According to ML-r2SCAN+rVV10, against HSE06's band edges, interstitial H in Cu2HgAl2Te5 in C2221 has a defect's deepest level, from the nearer band edge of 0.48 eV.

At the ML-DFT-r2SCAN level, InZn2La in Cmcm, orthorhombic shows a highest plasma frequency of 3.4 eV.

According to ML-DFT-r2SCAN, CuV2AlZr2 in Cmmm, orthorhombic has a density of 6.1 g/cm³.

According to ML-DFT-r2SCAN, Zn2AgCu in P4/mmm, tetragonal has a permittivity at 633 nm (ε2) of 3.

At the ML-DFT-r2SCAN level, CuYSr in Cmcm, orthorhombic shows an interband ε2 (3 eV) of 4.8.

At the ML-DFT-r2SCAN level, TcGaSbO6 in P42nm, tetragonal shows an elastic constant (C12) of 203 GPa.

According to ML-r2SCAN+rVV10, P4/nmm SnO(001) on I4/mmm Ba2ZrS4(001) has an interface dipole of 0.2 eV.

According to ML-r2SCAN shifted to the HSE06 gap, RhFe3O6 in R-3, rhombohedral has a refractive index at 589 nm of 2.8.

According to ML-r2SCAN+rVV10, non-crystalline Hf–Zr–Ta–O (28.1 at.% Hf, 3.3 at.% Zr, 1.7 at.% Ta and 66.9 at.% O) (remark: a learned potential made the glass) has a mean bond length of 2.10 Å.

According to ML-r2SCAN shifted to the HSE06 gap, Ca2Zn2GaF11 in P63/m has a predicted onset above band gap of 0.73 eV.

According to ML-DFT-r2SCAN, Ir8Al8TiScNa2 in R3m, rhombohedral has a resistivity times mean free path of 21 ×10⁻¹⁶ Ω m².

According to ML-DFT-r2SCAN, Co6HfSb in P4/mmm, tetragonal has a resistivity times mean free path along worst axis of 21 ×10⁻¹⁶ Ω m².

At the ML-DFT-r2SCAN level, H4Br2N13F9 in P21, monoclinic shows a r2SCAN gap without the coupling of 3.6 eV.

According to ML-r2SCAN+U shifted to the HSE06 gap, CrRu3V6O24 in R3, rhombohedral has a refractive index at long wavelengths of 2.6.

At the ML-r2SCAN+U level, V2Cu4O9 in C222, orthorhombic shows a predicted band gap with spin-orbit coupling of 1.6 eV.

At the ML-DFT-r2SCAN level, Au6CaSr in Pm-3, cubic shows a permittivity at 633 nm (ε2) of 13.

At the ML-DFT-r2SCAN level, Mn2Mg2CeBaC4 in P4/nmm, tetragonal shows a Young's modulus of 112 GPa.

At the ML-r2SCAN+rVV10 and r2SCAN level, BaGeSiS4 in P21/m, monoclinic shows an electron polaron mass of 1.4 m_e.

At the ML-DFT-r2SCAN level, AgZn15La2Ge6 in C2/m, monoclinic shows a Debye temperature of 288 K.

According to ML-r2SCAN+rVV10, MgLa4S7 in Cm, monoclinic has an elastic constant (C13) of 49 GPa.

According to ML-r2SCAN+rVV10, SnZrSeS3 in Pmn21, orthorhombic has a gap slope with pressure of -121 meV/GPa.

According to ML-r2SCAN+rVV10, anti-anatase-type Mo2N(100) with a Ce(001) overlayer (remark: this method failed a lab check) has a contact angle of 1 degrees.

According to ML-r2SCAN+rVV10 and r2SCAN, InAgGeO4 in I-4, tetragonal has a size of hydrostatic d of 0.1 pC/N.

At the ML-DFT-r2SCAN level, HoNaS2O8 in C2/c, monoclinic shows an ionic permittivity of 5.